# Predictions of a model fitted to DFT for materials that may not exist

With ML-r²SCAN, we obtain for PrCu3In6 (Pmmn, No. 59) a ħω_p (max) of 4.58 eV.

Calculations on Sc4CoTe (P21/m, No. 11) with ML-r²SCAN yield a ħω_p (max) of 1.83 eV.

Calculations on RuNbGa2 (P4/mmm, No. 123) with ML-r²SCAN yield a ħω_p (max) of 5.96 eV.

With ML-r²SCAN, we obtain for YFe2GeB (I4mm, No. 107) a ħω_p (max) of 3.05 eV.

With ML-r²SCAN, we obtain for Y3Ag8 (C2/m, No. 12) a ħω_p (max) of 4.05 eV.

Calculations on Sr8Al15Cu5Pd4Pt12 (P63/mmc) with ML-r²SCAN yield a ħω_p (max) of 3.77 eV.

With ML-r²SCAN, we obtain for La4CaLi3 (Pmm2) a ħω_p (max) of 2.54 eV.

With ML-r²SCAN, we obtain for Ti3Zn2Cu (P4/mmm) a ħω_p (max) of 4.90 eV.

With ML-r²SCAN, we obtain for La2Rh3Si (Pmm2, No. 25) a ħω_p (max) of 3.62 eV.

With ML-r²SCAN, we obtain for C6NiS2 (P-62m, No. 189) a ħω_p (max) of 1.57 eV.

With ML-r²SCAN, we obtain for LaRh4Ge2 (P42/mnm, No. 136) a ħω_p (max) of 4.25 eV.

With ML-r²SCAN, we obtain for Sr2Se3Ga4Ge (P-4m2, No. 115) a ħω_p (max) of 4.69 eV.